Machine-learning estimates, not calculations

[surrogate r2SCAN+rVV10] Cmcm CaTi2O4(010)/P4/mbm Hf3Ge2(111): interfacial work of separation = 2.3 J m⁻²
[surrogate r2SCAN+rVV10] P4/mmm FePt(101) on P-3m1 Ag2F(01-11): interfacial work of separation = 2 J m⁻²
[surrogate r2SCAN+rVV10] RuAl(110) deposited on Ta-terminated TaN(10−12) (tungsten carbide type) (remark: this method has passed no lab check, and failed one on pairs that react): interfacial work of separation = 4.2 J m⁻²
[surrogate r2SCAN+rVV10] R32 Ni3Se2(01-12) on P63/m Nb3S4(10-10): interfacial work of separation = 1.2 J m⁻²